Estimated by a model fitted to DFT

formula & case & functional & result \\
\hline
2H-MoS2 & B occupying one Mo site and substitutional Ca on the Mo site side by side & ML-estimated HSE06 & binding energy for all-neutral constituents 1.62 eV \\
α-quartz SiO2 & complex of substitutional Sn on the Si site and an empty Si lattice site at nearest-neighbour separation & estimated HSE06 & association energy for Sn_Si(0) + v_Si(-1) → Sn_Si–v_Si(-1) 2.68 eV \\